{"formula": "LiS2Pd", "sg": "Pmmn, No. 59", "case": "(001) slab", "xc": "ML-r2SCAN meta-GGA", "work function [eV]": 4.83}
{"formula": "BaPt", "sg": "Pm-3m", "case": "(110) surface", "xc": "ML-r²SCAN+rVV10", "work function [eV]": 2.47}
{"formula": "Ba5SbCl4", "sg": "I4/m, No. 87", "case": "(121) slab", "xc": "ML-r2SCAN meta-GGA", "work function [eV]": 1.93}
{"formula": "In3Ni8Y", "sg": "R3m, No. 160", "case": "(11-20) slab", "xc": "ML-r2SCAN meta-GGA", "work function [eV]": 4.10}
{"formula": "SnSc2RbTe2", "sg": "P-3m1, No. 164", "case": "(10-12) slab", "xc": "ML-r2SCAN meta-GGA", "work function [eV]": 3.53}
{"formula": "BaY2In2", "sg": "P4/mbm", "case": "(221) surface", "xc": "ML-r2SCAN meta-GGA", "work function [eV]": 3.04}
{"formula": "AlFeMn2", "sg": "Pmm2, No. 25", "case": "(010) slab", "xc": "ML-r2SCAN meta-GGA", "work function [eV]": 4.40}
{"formula": "In3Hg4", "sg": "R-3, No. 148", "case": "(10-10) slab", "xc": "ML-r2SCAN meta-GGA", "work function [eV]": 4.05}
{"formula": "Ca6PdAu5", "sg": "Cmmm", "case": "(010) surface", "xc": "ML-GGA-PBEsol", "work function [eV]": 2.96}
{"formula": "ZnB6N6", "sg": "Pmm2", "case": "(001) surface", "xc": "ML-r²SCAN+rVV10", "work function [eV]": 3.93}
{"formula": "Al6ScY2", "sg": "P6/mmm, No. 191", "case": "(21-32) slab", "xc": "ML-r2SCAN meta-GGA", "work function [eV]": 3.81}
{"formula": "Ir4Ga3HfBa", "sg": "Cm, No. 8", "case": "(010) slab", "xc": "ML-r2SCAN meta-GGA", "work function [eV]": 3.78}